Estimates, from a fitted model

Columns: ML-estimated volume modulus [GPa]; ML-estimated total thermal conductivity [W/(cm K)]; ML-estimated formation enthalpy [eV/atom]; ML-estimated mean atomic volume [Å³]; ML-estimated point of fusion [K]
VNO | 119, 0.095, -1.54, 11.3, 1419
NdFeAsO0.9F0.1 | 96, 0.0318, -1.94, 17.0, 1775
NdB2.3Ga0.7O6 | 144, 0.0365, -2.99, 10.4, 1550
CeTl<sub>2</sub>N<sub>3</sub> | 94, 0.058, -0.35, 16.8, 1264
Cs4FeBr6 | 13.9, 0.0056, -1.73, 39, 783
CoPdFeAl | 174, 0.51, -0.38, 13.0, 1447
Ca<sub>2</sub>Ni<sub>12</sub>P<sub>7</sub> | 162, 0.079, -0.73, 12.7, 1517
Cr0.78Ti0.22Zn2 | 111, 0.131, -0.10, 14.3, 1248